Approximate values from a learned model for materials that may not exist (not simulated directly)

Formula, Symmetry, Functional, Remark, Result
Mg15MnS16, "Im-3m, no. 229", ML-HSE, -, estimated band gap 3.59 eV
amorphous In73Si20Ta7 oxide, -, ML-r²SCAN, a learned potential made the glass, static dielectric constant 14.0